As1 Hf1 La1 O6 (P-1), Se-on-As substitution by ML-r²SCAN with HSE06 band edges (remark: further charges may be stable) → (0/1+) donor level above the valence band 3.38 eV
Ba1 Mg1 Se2 (P-4m2), Fe-on-Mg substitution by ML-r²SCAN+rVV10 with HSE06 band edges (remark: further charges may be stable) → (0/1+) donor level above the valence band 1.02 eV
Ge2TeSe (R3m), F on Se's site by ML-HSE06 (remark: further charges may be stable) → (0/1+) donor level above the valence band 0.15 eV
silica (C2221), N-on-O substitution by ML-r²SCAN with HSE06 band edges (remark: further charges may be stable) → (0/1+) donor level above the valence band 1.22 eV
Al1 In1 O3 (P63/mmc), Al interstitial by ML-HSE06 (remark: further charges may be stable) → (0/1+) donor level above the valence band 4.09 eV
Ni2 O3 Zn1 (P-3m1), Ga-on-Zn substitution by ML-r²SCAN with HSE06 band edges (remark: further charges may be stable) → (0/1+) donor level above the valence band 3.64 eV
Ca2Ti3O8 (C2/m), F on O's site by ML-HSE06 (remark: further charges may be stable) → (0/1+) donor level above the valence band 3.81 eV
AgAlO2 (P63/mmc), O vacancy by ML-r²SCAN with HSE06 band edges (remark: further charges may be stable) → (0/1+) donor level above the valence band 1.63 eV